Rough figures, taken from calculations and perturbed at random

According to approximate HSE06 hybrid DFT, a pair made of a gallium vacancy and oxygen-site fluorine (V_{Ga}–F_{O}) in monoclinic Ga₂O₃ has a transition level above valence band (+1/0) of 0.63 eV. At the approximate HSE06 hybrid DFT level, a pair made of tin on a lattice site and arsenic on a lattice site (Sn_{C}–As_{C}) in cubic diamond (C) (remark: As_C–Sn_C(+1) may not be converged; As_C–Sn_C(0) may not be converged) shows a transition level above valence band (+1/0) of 3.98 eV. According to approximate HSE06 hybrid DFT, oxygen-site nitrogen (N_{O}) in sapphire (Al₂O₃) has a transition level above valence band (0/-1) of 2.9 eV. According to approximate HSE06 hybrid DFT, Zn on Al's site next to a vacancy of N in wurtzite AlN in P63mc (remark: at or just beyond a band edge in HSE06) has a transition level above valence band (-2/-3) of 5.99 eV. At the approximate HSE06 hybrid DFT level, Li on Zn's site next to a vacancy of O in wurtzite ZnO in P63mc shows a transition level above valence band (+1/-1) of 2.67 eV. At the approximate HSE06 hybrid DFT level, a pair made of a hafnium vacancy and oxygen-site fluorine (V_{Hf}–F_{O}) in monoclinic HfO₂ (remark: the host may rearrange around F_O–v_Hf(0); the host may rearrange around F_O–v_Hf(-1)) shows a transition level above valence band (0/-1) of 1.96 eV. At the approximate HSE06 hybrid DFT level, a pair made of a gallium vacancy and gallium-site zinc (V_{Ga}–Zn_{Ga}) in zinc-blende AsGa (remark: Zn_Ga–v_Ga can rearrange into a lower defect) shows a transition level above valence band (-2/-3) of 0.66 eV. At the approximate HSE06 hybrid DFT level, Al on Mg's site next to B on Mg's site in MgO in Fm-3m (remark: Al_Mg–B_Mg can rearrange into a lower defect) shows a transition level above valence band (+2/+1) of 5.47 eV. At the approximate HSE06 hybrid DFT level, a pair made of an oxygen vacancy and zirconium-site hafnium (V_{O}–Hf_{Zr}) in baddeleyite (O₂Zr) shows a transition level above valence band (+1/0) of 4.2 eV. According to approximate HSE06 hybrid DFT, a pair made of gallium-site cadmium and nitrogen-site arsenic (Cd_{Ga}–As_{N}) in hexagonal GaN (remark: As_N–Cd_Ga(+3) can rearrange into a lower defect; As_N–Cd_Ga can rearrange into a lower defect) has a transition level above valence band (+3/+1) of 0.6 eV. At the approximate HSE06 hybrid DFT level, interstitial oxygen (Oᵢ) in GaInO₄Zn in P2/m, No. 10 (chemically ordered alloy) shows a transition level above valence band (+1/0) of 1.11 eV. According to approximate HSE06 hybrid DFT, a pair made of the fluorine interstitial and germanium-site tin (Fᵢ–Sn_{Ge}) in zinc-blende Si₀.₅Ge₀.₅ (chemically ordered alloy) has a transition level above valence band (+1/-1) of 0.37 eV.